All results below come from a machine-learned surrogate that estimates what the named method would give; none is a calculation or measurement. Some random noise has been added.

Estimated segregation energy per dopant atom for a single Pt interstitial in the interfacial region of amorphous Sc$_{0.8}$Y$_{0.2}$O$_{1.5}$/Si(001) (remark: an idealized interface; a learned potential made the glass) (surrogate r²SCAN): -0.9 eV.
Property: solute segregation energy (energy with the dopant at its preferred interface site less that with it in the semiconductor); system: the Zr interstitial sitting between the Tl (hcp) film and the Si(001) surface (remark: an idealized interface); surrogate r²SCAN value: -1.61 eV.
For an interface between Cr$_{3}$Si and Si(110) containing an extra Mn atom between lattice sites (remark: an idealized interface), the solute segregation energy (energy with the dopant at its preferred interface site less that with it in the semiconductor) expected from surrogate r²SCAN is -2.5 eV.
Applied to Ge substituting for Si at the plane of contact between Ni$_{3}$Ge and Si(001) (remark: an idealized interface), surrogate r²SCAN gives the interface segregation energy (lowest-energy interface site minus semiconductor bulk site) as -0.1 eV.
Evaluating the segregation energy for an interface between W$_{5}$Si$_{3}$ (W5Si3 type) and Si(111) containing Ta at an interstitial site (remark: an idealized interface) with surrogate r²SCAN gives -3.3 eV.
The surrogate r²SCAN value of the segregation energy (energy change on moving the dopant from inside the semiconductor to its most stable interface site) for one vanadium atom in an interstitial position at the Si$_{3}$Ge(001) face beneath a layer of amorphous Al$_{2}$O$_{3}$ (remark: an idealized interface; a learned potential made the glass) is -1.2 eV.
With exchange and correlation described by surrogate r²SCAN, the dopant segregation energy (best interface site relative to the semiconductor interior, negative if the interface is preferred) for a single H interstitial at an interface site in the ZrVSi (relaxed from COD 9008332)/Si(001) stack (remark: an idealized interface) is -1.7 eV.
Property: segregation energy (dopant energy at the best interface site minus that inside the semiconductor); system: the Co_i defect placed at the VGe$_{2}$-on-Si(110) interface (remark: an idealized interface); surrogate r²SCAN value: -2.6 eV.
Checked the surrogate r²SCAN solute segregation energy (energy with the dopant at its preferred interface site less that with it in the semiconductor) for the Li interstitial at the interface of Si(110) with an overlayer of YGe (CrB type) (remark: an idealized interface) and got about -0.6 eV.
Surrogate r²SCAN segregation energy (final minus initial energy as the dopant leaves the semiconductor interior for the best interface site) for substitutional Be at the Si(110) face beneath a layer of Os (remark: an idealized interface): about -2.24 eV.
We consider B on a host lattice site in the interfacial region of Pd/Si(001) (remark: an idealized interface), for which the surrogate r²SCAN segregation energy (energy change on moving the dopant from inside the semiconductor to its most stable interface site) is -1.0 eV.
For reference, the surrogate r²SCAN segregation energy (negative when the best interface site is more stable than a site inside the semiconductor) for a single S atom replacing Si at the interface between Pt$_{2}$Sn$_{3}$ (relaxed from COD 1522860) and Si(111) (remark: an idealized interface) is -1.5 eV.
